ML-r2SCAN gives thallium platinum sulfide (TlPt2S3) [P-3m1] a mean lattice thermal conductivity with one isotope of each element at 300 K by the Boltzmann equation in r2SCAN of 2.64 W/(m K).
ML-r2SCAN+rVV10 predicts that manganese gallium aluminum sulfide (MnGa2AlS6) [C2/c] (at 300 kelvin) has an isotopically pure lattice thermal conductivity of 4.9 W/(m K).
ML-r2SCAN+rVV10 gives cobalt tin selenide (Co2Sn3Se3) [R-3] (temperature: 300) a mean lattice thermal conductivity with one isotope of each element at 300 K by the Boltzmann equation in r2SCAN of 7.1 W/(m K).
ML-r2SCAN gives ZnAu2HfSe4 [P2/m] (temperature: 300) a mean lattice thermal conductivity with one isotope of each element at 300 K by the Boltzmann equation in r2SCAN of 1.28 W/(m K).
ML-r2SCAN+rVV10 predicts that magnesium calcium telluride (MgCaTe2) [R3m] (at 300 kelvin) has an isotopically pure lattice thermal conductivity of 5.1 W/(m K).
ML-r2SCAN gives Ac3BeAlSiS9 [C2/m] (at 300 kelvin) an isotopically pure lattice thermal conductivity of 1.69 W/(m K).
ML-r2SCAN+rVV10 gives magnesium selenide (MgSe2) [Aea2] (at 300 kelvin) an isotopically pure lattice thermal conductivity of 5.3 W/(m K).
ML-r2SCAN gives Cu2AlBS4 [Pca21] a mean lattice thermal conductivity with one isotope of each element at 300 K by the Boltzmann equation in r2SCAN of 6.0 W/(m K).
ML-r2SCAN+rVV10 gives lead platinum zirconium oxide (Pb2Pt3Zr2O12) [C2/m] (temperature: 300) a mean lattice thermal conductivity with one isotope of each element at 300 K by the Boltzmann equation in r2SCAN of 6.7 W/(m K).
ML-r2SCAN gives Gd2SiO4Te [Pbcm] (at 300 kelvin) an isotopically pure lattice thermal conductivity of 2.56 W/(m K).
ML-r2SCAN gives C11H15BO3 [P-1] (temperature: 300) a mean lattice thermal conductivity with one isotope of each element at 300 K by the Boltzmann equation in r2SCAN of 1.46 W/(m K).
ML-r2SCAN gives Ag3Te2Bi3P6 [I-43m] (at 300 kelvin) an isotopically pure lattice thermal conductivity of 0.73 W/(m K).
ML-r2SCAN+rVV10 predicts that Al3Zn3In2Ga4Sb11 [P-42m] (temperature: 300) has a mean lattice thermal conductivity with one isotope of each element at 300 K by the Boltzmann equation in r2SCAN of 15.6 W/(m K).
ML-r2SCAN gives RbAu(ClO3)4 [P-1] (at 300 kelvin) an isotopically pure lattice thermal conductivity of 0.74 W/(m K).
ML-r2SCAN+rVV10 gives magnesium beryllium telluride (MgBeTe2) [Pc] (temperature: 300) a mean lattice thermal conductivity with one isotope of each element at 300 K by the Boltzmann equation in r2SCAN of 13.5 W/(m K).
ML-r2SCAN+rVV10 gives Cd4Te3Se [P-43m] (temperature: 300) a mean lattice thermal conductivity with one isotope of each element at 300 K by the Boltzmann equation in r2SCAN of 3.7 W/(m K).